Formula; Symmetry; Method; Cohesive energy [eV per atom]
ordered Al0.875Ga0.125Pt3O; Cmcm; ML-DFT-r2SCAN; 5.7
BaPa2P4; I-42d; ML-DFT-r2SCAN; 5.3
CaMg2PN; P4/mmm; ML-DFT-r2SCAN; 3.7
Sc3Cr3InP2; P4/nmm; ML-r2SCAN+rVV10; 4.5
Zr2Nb2Si4As2SeS; P4mm; ML-DFT-r2SCAN; 5.4
In2Te2Se; Cmc21; ML-r2SCAN+rVV10; 3.1
RhSr2Au4; P-1; ML-DFT-r2SCAN; 3.8
HgZn3BeSe5; P3m1; ML-DFT-r2SCAN; 2.8
Ta7Nb8PtC16; P-1; ML-DFT-r2SCAN; 7.8
Li5Y2Hf3AgAu5; Cm; ML-DFT-r2SCAN; 4.0
BaSnSi2O7; Cmcm; ML-r2SCAN+rVV10; 6.1
Na2Sb2F; C2/m; ML-DFT-r2SCAN; 2.9
Sc2Pd3Mg5; Cmc2_1; ML-DFT-r2SCAN; 3.4
C24H38Cl2NiO2P2; P-1; ML-r2SCAN+rVV10; 4.4
ordered CaLaAsSe0.5S0.5; I4/mmm; ML-r2SCAN+rVV10; 5.2
CaYMg14; P-6m2; ML-DFT-r2SCAN; 1.9
Mo3Fe2CuN; Fd-3m; ML-DFT-r2SCAN; 5.1
CdSbN; I2_12_12_1; ML-DFT-r2SCAN; 2.7
GeSe; Amm2; ML-r2SCAN+rVV10; 3.6
HfSb4Te8; P4/mbm; ML-r2SCAN+rVV10; 3.2
CoMg6Ga; P21/m; ML-DFT-r2SCAN; 2.2
CsClO2; R-3m; ML-r2SCAN+rVV10; 2.8
Ba3Sr3HfZn3Mo2Au3; P-6m2; ML-DFT-r2SCAN; 3.1
Ti10AuSn6; P-31m; ML-DFT-r2SCAN; 4.5